a PbSn<sub>0.75</sub>Ti<sub>0.25</sub>O<sub>3</sub>/lead hafnate heterostructure, (001) orientation, at the in-plane lattice constant of SrZrO<sub>3</sub> was studied in an ML model of a dielectric-dependent hybrid + spin-orbit coupling (remark: this method failed a lab check), where its electron barrier from the first layer into the second equals 0.39 eV.
a β-Al<sub>0.25</sub>Ga<sub>1.75</sub>O<sub>3</sub>/β-Al<sub>0.5</sub>In<sub>0.5</sub>GaO<sub>3</sub> heterostructure, (001) orientation, at the in-plane lattice constant of β-Al<sub>1.25</sub>Ga<sub>0.75</sub>O<sub>3</sub> was studied in an ML model of a dielectric-dependent hybrid + spin-orbit coupling (remark: this method failed a lab check), where its electron barrier from the first layer into the second equals -0.36 eV.
Within an ML model of a dielectric-dependent hybrid + spin-orbit coupling, a β-Al<sub>1.25</sub>In<sub>0.25</sub>Ga<sub>0.5</sub>O<sub>3</sub>/β-Al<sub>0.75</sub>In<sub>0.25</sub>GaO<sub>3</sub> heterostructure, (001) orientation, at the in-plane lattice constant of β-Al<sub>0.75</sub>In<sub>0.25</sub>GaO<sub>3</sub> (remark: this method failed a lab check) is found to have an electron barrier from the first layer into the second of -0.22 eV.
Within an ML model of a dielectric-dependent hybrid + spin-orbit coupling, a SrZr<sub>0.5</sub>Sn<sub>0.5</sub>O<sub>3</sub>/LaAl<sub>0.25</sub>Ga<sub>0.75</sub>O<sub>3</sub> heterostructure, (001) orientation, at the in-plane lattice constant of Ca<sub>0.5</sub>Pb<sub>0.5</sub>Zr<sub>0.5</sub>Ge<sub>0.5</sub>O<sub>3</sub> (remark: this method failed a lab check) is found to have an electron barrier from the first layer into the second of -0.58 eV.
Within an ML model of a dielectric-dependent hybrid + spin-orbit coupling, PbTiO3/BiScO3 on Ba0.5Ca0.5Zr0.25Hf0.75O3(001) (remark: this method failed a lab check) is found to have an electron barrier from the first layer into the second of 0.89 eV.
Within an ML model of a dielectric-dependent hybrid + spin-orbit coupling, a Ba<sub>0.5</sub>Sr<sub>0.5</sub>Zr<sub>0.25</sub>Sn<sub>0.75</sub>O<sub>3</sub>/strontium titanate heterostructure, (001) orientation, at the in-plane lattice constant of K<sub>0.5</sub>Ag<sub>0.5</sub>TaO<sub>3</sub> (remark: this method failed a lab check) is found to have an electron barrier from the first layer into the second of -1.06 eV.
Within an ML model of a dielectric-dependent hybrid + spin-orbit coupling, β-AlIn0.25Ga0.75O3/β-AlGaO3 on β-Al0.75In0.25GaO3(001) (remark: this method failed a lab check) is found to have an electron barrier from the first layer into the second of 0.36 eV.
a Ba<sub>0.5</sub>Ca<sub>0.5</sub>Sn<sub>0.5</sub>Ti<sub>0.5</sub>O<sub>3</sub>/strontium zirconate heterostructure, (001) orientation, at the in-plane lattice constant of SrTiO<sub>3</sub> was studied in an ML model of a dielectric-dependent hybrid + spin-orbit coupling (remark: this method failed a lab check), where its electron barrier from the first layer into the second equals 0.71 eV.
Within an ML model of a dielectric-dependent hybrid + spin-orbit coupling, a β-Al<sub>1.25</sub>In<sub>0.5</sub>Ga<sub>0.25</sub>O<sub>3</sub>/β-Al<sub>0.75</sub>Ga<sub>1.25</sub>O<sub>3</sub> heterostructure, (−201) orientation, at the in-plane lattice constant of β-AlIn<sub>0.25</sub>Ga<sub>0.75</sub>O<sub>3</sub> (remark: this method failed a lab check) is found to have an electron barrier from the first layer into the second of -0.04 eV.
Sr0.5Pb0.5TiO3/Ba0.5Pb0.5SnO3 on BaTiO3(001) was studied in an ML model of a dielectric-dependent hybrid + spin-orbit coupling (remark: this method failed a lab check), where its electron barrier from the first layer into the second equals -0.35 eV.
a sodium tantalate/Sr<sub>0.5</sub>Ca<sub>0.5</sub>Hf<sub>0.5</sub>Sn<sub>0.5</sub>O<sub>3</sub> heterostructure, (001) orientation, at the in-plane lattice constant of AgNbO<sub>3</sub> was studied in an ML model of a dielectric-dependent hybrid + spin-orbit coupling (remark: this method failed a lab check), where its electron barrier from the first layer into the second equals 2.25 eV.
Within an ML model of a dielectric-dependent hybrid + spin-orbit coupling, KTa0.5Nb0.5O3/CaSnO3 on BiAl0.25Sc0.75O3(001) (remark: this method failed a lab check) is found to have an electron barrier from the first layer into the second of 0.96 eV.
Within an ML model of a dielectric-dependent hybrid + spin-orbit coupling, a calcium stannate/yttrium scandate heterostructure, (001) orientation, at the in-plane lattice constant of GdScO<sub>3</sub> (remark: this method failed a lab check) is found to have an electron barrier from the first layer into the second of 2.69 eV.
Ba0.5Sr0.5TiO3/Ba0.5Pb0.5ZrO3 on SrSnO3(001) was studied in an ML model of a dielectric-dependent hybrid + spin-orbit coupling (remark: this method failed a lab check), where its electron barrier from the first layer into the second equals 1.20 eV.
a Ba<sub>0.5</sub>Pb<sub>0.5</sub>Sn<sub>0.5</sub>Ti<sub>0.5</sub>O<sub>3</sub>/strontium zirconate heterostructure, (001) orientation, at the in-plane lattice constant of LaInO<sub>3</sub> was studied in an ML model of a dielectric-dependent hybrid + spin-orbit coupling (remark: this method failed a lab check), where its electron barrier from the first layer into the second equals 1.31 eV.
a β-Al<sub>1.5</sub>Ga<sub>0.5</sub>O<sub>3</sub>/β-Al<sub>1.5</sub>In<sub>0.5</sub>O<sub>3</sub> heterostructure, (010) orientation, at the in-plane lattice constant of β-Ga<sub>2</sub>O<sub>3</sub> was studied in an ML model of a dielectric-dependent hybrid + spin-orbit coupling (remark: this method failed a lab check), where its electron barrier from the first layer into the second equals -0.66 eV.